Machine-learning estimates, not calculations

Q: What does ML-estimated r2SCAN+rVV10 give for the Ti5Al2C3(0001)/MnIr(101) interface?
A: The work of separation is 4.66 J/m².

Task: estimate the ML-estimated r2SCAN+rVV10 result for R-3m PtCoO2(01-12) on Pnnm Pd2B(010).
Answer: work of separation 1.71 J/m²

Q: What does ML-estimated r2SCAN+rVV10 give for the Na2Te(110)/Na2PtO2(011) interface?
A: The work of separation is 0.62 J/m².

Task: estimate the ML-estimated r2SCAN+rVV10 result for Fm-3m ThN(100) on F-43m GaAs(100) (remark: this method failed a lab check: work of separation).
Answer: work of separation 1.83 J/m²

Q: What does ML-estimated r2SCAN+rVV10 give for Fm-3m Ca(111) on Pmmn RuB2(100)?
A: The work of separation is 2.5 J/m².

Q: What does ML-estimated r2SCAN+rVV10 give for the CoAl(110)/La2TiO5(001) interface (remark: this method failed a lab check: work of separation)?
A: The work of separation is 1.63 J/m².

Q: What does ML-estimated r2SCAN+rVV10 give for the Nb2Se(001)/Ag(110) interface?
A: The work of separation is 1.21 J/m².

Task: estimate the ML-estimated r2SCAN+rVV10 result for the Ni2B(101)/SmRh(100) interface.
Answer: work of separation 4.07 J/m²

Q: What does ML-estimated r2SCAN+rVV10 give for the YGa2(11-20)/ZrGeTe4(010) interface (remark: this method failed a lab check: work of separation)?
A: The work of separation is 0.73 J/m².

Q: What does ML-estimated r2SCAN+rVV10 give for PdSi(111) with a Sr(001) overlayer (remark: this method has passed no lab check, and failed one on pairs that react)?
A: The work of separation is 2.03 J/m².

Task: estimate the ML-estimated r2SCAN+rVV10 result for the TiRu(110)/Ba2ZnBi2(011) interface (remark: this method failed a lab check: work of separation).
Answer: work of separation 1.97 J/m²

Task: estimate the ML-estimated r2SCAN+rVV10 result for the LuMg(110)/YNiSb(100) interface (remark: this method failed a lab check: work of separation).
Answer: work of separation 2.12 J/m²

Q: What does ML-estimated r2SCAN+rVV10 give for the monoclinic MoO2(100)/SnO2(101) interface (remark: this method failed a lab check: work of separation)?
A: The work of separation is 3.68 J/m².

Task: estimate the ML-estimated r2SCAN+rVV10 result for the ZrGe(010)/Nb2Se(001) interface.
Answer: work of separation 1.74 J/m²

Q: What does ML-estimated r2SCAN+rVV10 give for the Ag(100)/CdO(100) interface (remark: this method failed a lab check: work of separation)?
A: The work of separation is 1.22 J/m².

Q: What does ML-estimated r2SCAN+rVV10 give for the Ru(10-10)/NiB(111) interface?
A: The work of separation is 4.57 J/m².

Task: estimate the ML-estimated r2SCAN+rVV10 result for the Nb3B4(101)/Ho(10-11) interface.
Answer: work of separation 3.95 J/m²

Q: What does ML-estimated r2SCAN+rVV10 give for the CuBSe2(101)/ZrSe3(001) interface?
A: The work of separation is 0.4 J/m².

Q: What does ML-estimated r2SCAN+rVV10 give for the TiGe2(010)/Ag3Sn(100) interface?
A: The work of separation is 1.8 J/m².

Q: What does ML-estimated r2SCAN+rVV10 give for the CoGa(110)/HoTe(100) interface?
A: The work of separation is 1.67 J/m².

Q: What does ML-estimated r2SCAN+rVV10 give for the BaAu2O4(100)/ThSiO4(110) interface?
A: The work of separation is 1.91 J/m².

Task: estimate the ML-estimated r2SCAN+rVV10 result for the Ba3As14(010)/ScAlN2(110) [wurtzite (10-10)] interface.
Answer: work of separation 0.94 J/m²

Q: What does ML-estimated r2SCAN+rVV10 give for the Sr3GaN3(0001)/hexagonal ZnS(10-10) interface?
A: The work of separation is 0.97 J/m².

Task: estimate the ML-estimated r2SCAN+rVV10 result for the HfGe2(001)/tetragonal MoO2(101) interface.
Answer: work of separation 2.08 J/m²